About these data: all values are estimated by a machine-learned model of the named method and are neither calculated nor measured. Some random noise has been added.

Note on the molybdenum(110)/C-ended ditungsten carbide (110) interface with 10.0 atoms of P per square nanometre (remark: this method has passed no lab check, and failed one on pairs that react): work of separation with ML-r2SCAN+rVV10 is 1.7 J m-2.
Evaluating the overall cluster binding energy (all species neutral, positive when more stable than the fully separated parts) for the dopant-decorated vacancy ZnGa2V in Si-I with ML-HSE06 gives 4.6 eV.
For an interface holding F at an areal density of 5.0 nm^-2 between nickel monoaluminide (110) and yttrium oxyfluoride (0001) (remark: this method failed a lab check: a work of adhesion's change between two substrates), the ML-r2SCAN+rVV10 work of separation (relaxed, with the impurity staying on whichever surface gives the lower energy) is about 0.7 J m-2.
This section concerns lanthanum(001) bonded to lanthanum oxide (0001) with Mn at 1.00 monolayer coverage in between (remark: this method failed a lab check: a work of adhesion's change between two substrates), whose work of adhesion (energy per area to part the interface into relaxed surfaces, leaving the impurity where the energy is lower) in ML-r2SCAN+rVV10 is about 0.7 J m-2.
Applied to a nearest-neighbor Mn_{Ge}–O_{i} pair in zincblende SiGe (F-43m, ordered alloy phase), ML-HSE06 gives the association energy (> 0 is attractive) for neutral pair from neutral constituents as 1.4 eV.
The ML-r2SCAN data give the interface segregation energy (referenced to the dopant inside the semiconductor, negative if the best interface site attracts it) for substitutional Sb at the erbium monosilicide/germanium(001) interface (remark: an idealized interface) as -1.5 eV.
With ML-r2SCAN+rVV10, the relaxed work of adhesion for the vanadium(110)/Zr-ended zirconium tin carbide (0001) interface with Ti at a coverage of 2/3 ML (remark: this method has passed no lab check, and failed one on pairs that react) is 3.7 J m-2.
Result for a dopant-vacancy complex of composition BiBe2V in α-Ge, ML-HSE06 level, total complex binding energy (summed formation energies of the neutral constituents minus that of the neutral cluster): 3.2 eV.
Applied to a pair made of substitutional cobalt and substitutional nitrogen in diamond-cubic Ge, ML-HSE06 gives the pair binding energy (positive if bound) for neutral pair from neutral constituents as about 1.3 eV.
The Eb for neutral pair from neutral constituents (positive if bound) that ML-HSE06 assigns to a Co–vacancy defect pair (Co_i–V_O) in hexagonal La2O3 is 1.6 eV.
We report the ML-r2SCAN+rVV10 relaxed separation work (lower of the values for leaving the impurity on the film or on the substrate) for Pt3Sn(111) deposited over 14.0 B atoms per square nanometre on V-ended vanadium diboride (0001) (remark: this method has passed no lab check, and failed one on pairs that react) as 3.9 J m-2.
The ML-HSE06 data give the association energy for neutral pair from neutral constituents (energy cost of separating the pair) for a Br_Si-Zn_Si pair in diamond cubic Si as 2.8 eV.
In this work, the segregation energy for the lanthanum (fcc)/silicon(110) interface with one Pt atom in an interstitial position (remark: an idealized interface) at the ML-r2SCAN level is about -3.2 eV.
[ML-HSE06] The incremental binding energy (separate cluster and interstitial minus the combined complex, all neutral) for the Cu interstitial trapped by a vacancy whose nearest neighbours include two B in silicon-I is 3.0 eV.
